ML estimates for possibly hypothetical materials (not simulated directly).

Compound; Symmetry; Functional; Constant-volume specific heat capacity at 298 K [kJ/(kg K)]
K4SrPa2S8; Ibam; ML-r2SCAN+rVV10; 0.37